Neural-network predictions for materials that may not exist (not first-principles results):

[an ML model of a dielectric-dependent hybrid with spin–orbit coupling] β-Ga2O3/β-Al1.5Ga0.5O3 on β-Ga2O3(001) (remark: this method failed a lab check): conduction band offset E_c(second layer) − E_c(first layer) = 1.26 eV
[ML-DFT (r2SCAN)] Lu3GaO6 (R-3, rhombohedral), one gallium and one lutetium atom with their lattice sites swapped, charge: 0: site-exchange energy for two neighboring atoms = 1.69 eV
[ML-DFT (r2SCAN)] Mg2NiO3 (P-3m1), neutral O vacancy, O-rich: formation enthalpy = 5.91 eV
[ML-DFT (r2SCAN)] MgZn2P2 (P-3m1), Zn and Mg on each other's sites, charge: 0: site-exchange energy for two neighboring atoms = 1.56 eV
[ML-DFT (r2SCAN)] HfTi2O6 (C2, monoclinic): static relative permittivity = 31.3
[ML-DFT (r2SCAN)] manganotapiolite (manganese tantalate), neutral O vacancy defect (Vac_{O}), O-rich: formation enthalpy = 6.47 eV
[ML-r²SCAN+rVV10 with HSE06 band edges] Ru (10-10)/cubic ZnS (110) Schottky contact (remark: this method failed a lab check): electron barrier height = 1.15 eV
[ML-r²SCAN+rVV10 with HSE06 band edges] single-layer GaSe supported on Ca2N (remark: this method failed a lab check): electron barrier height = 0.59 eV